Machine-learning estimates, not calculations

LiPd(10-10) [P-6m2] covered by Zr(10-10) [P63/mmc] was studied in estimated r²SCAN+rVV10, where its work of separation equals 3.7 J/m².
Within estimated r²SCAN+rVV10, Cu(100) [Fm-3m] covered by Ti4O5(001) [I4/m] is found to have a work of separation of 1.9 J/m².
Within estimated r²SCAN+rVV10, Nb3Si(100) [P42/n] covered by Na(110) [Im-3m] is found to have a work of separation of 1.2 J/m².
Within estimated r²SCAN+rVV10, Pnma Cr3C2(001) on Pm-3m Fe4N(100) is found to have a work of separation of 5.7 J/m².
Within estimated r²SCAN+rVV10, V2AlC(10-10) [P63/mmc] covered by Ca(111) [Fm-3m] is found to have a work of separation of 1.8 J/m².
Within estimated r²SCAN+rVV10, Zn(0001)/BN(0001) (layered boron nitride structure) (remark: this method failed its lab check) is found to have a work of separation of 0.3 J/m².
Within estimated r²SCAN+rVV10, BP(100) [F-43m] covered by Hf(10-10) [P63/mmc] (remark: this method failed a lab check: work of separation) is found to have a work of separation of 4.3 J/m².
Within estimated r²SCAN+rVV10, LaPb3(100) [Pm-3m] covered by Au(100) [Fm-3m] is found to have a work of separation of 2.3 J/m².